Cr4WO12 (chromium tungsten oxide) (space group C2/c, monoclinic) by ML-r²SCAN (remark: without LO-TO splitting) -> maximum zone-center phonon frequency (no LO-TO splitting) 984 cm^-1
Li4HgIn(PO4)3 (space group R3c, rhombohedral) by ML-HSE (remark: without LO-TO splitting) -> maximum zone-center phonon frequency (no LO-TO splitting) 1154 cm^-1
InAl2As3 (indium aluminum arsenide) (space group Cmc2_1, orthorhombic) by ML-r²SCAN (remark: without LO-TO splitting) -> maximum zone-center phonon frequency (no LO-TO splitting) 365 cm^-1
Cs2Rb2Mg3Mn3S8 (space group P3m1, trigonal) by ML-r²SCAN (remark: without LO-TO splitting) -> maximum zone-center phonon frequency (no LO-TO splitting) 391 cm^-1
Cs2MgZrO4 (cesium magnesium zirconium oxide) (space group I-4, tetragonal) by ML-PBE0 (remark: without LO-TO splitting) -> maximum zone-center phonon frequency (no LO-TO splitting) 746 cm^-1
Cs2NaNbS4 (cesium sodium niobium sulfide) (space group Cc, monoclinic) by ML-r2SCAN+rVV10 (remark: without LO-TO splitting) -> maximum zone-center phonon frequency (no LO-TO splitting) 446 cm^-1
LiLuO2 (lithium lutetium oxide) (space group P2_1/c, monoclinic) by ML-HSE (remark: without LO-TO splitting) -> maximum zone-center phonon frequency (no LO-TO splitting) 654 cm^-1
Cu3Pt2O5 (copper platinum oxide) (space group P4_2/m, tetragonal) by ML-r2SCAN+U (remark: without LO-TO splitting) -> maximum zone-center phonon frequency (no LO-TO splitting) 666 cm^-1
Ca3Cd6B4O15 (space group P1, triclinic) by ML-r²SCAN (remark: without LO-TO splitting) -> maximum zone-center phonon frequency (no LO-TO splitting) 1268 cm^-1
Pr(HPbO2)3 (space group R3m, rhombohedral) by ML-r²SCAN (remark: without LO-TO splitting) -> maximum zone-center phonon frequency (no LO-TO splitting) 3176 cm^-1
scheelite-type lanthanum arsenate by ML-r²SCAN (remark: without LO-TO splitting) -> maximum zone-center phonon frequency (no LO-TO splitting) 818 cm^-1
Si2MoO6 (space group I4/mmm, tetragonal) by ML-HSE (remark: without LO-TO splitting) -> maximum zone-center phonon frequency (no LO-TO splitting) 1112 cm^-1
BaZn2Ti2O7 (barium zinc titanium oxide) (space group Imm2, orthorhombic) by ML-r²SCAN (remark: without LO-TO splitting) -> maximum zone-center phonon frequency (no LO-TO splitting) 752 cm^-1
ZnTeO4 (space group Pbcn, orthorhombic) by ML-r²SCAN (remark: without LO-TO splitting) -> maximum zone-center phonon frequency (no LO-TO splitting) 794 cm^-1
Zn2Ge3O8 (space group Cc, monoclinic) by ML-r²SCAN (remark: without LO-TO splitting) -> maximum zone-center phonon frequency (no LO-TO splitting) 769 cm^-1
TaLaO4 (tantalum lanthanum oxide) (space group I4_1/amd, tetragonal) by ML-HSE (remark: without LO-TO splitting) -> maximum zone-center phonon frequency (no LO-TO splitting) 875 cm^-1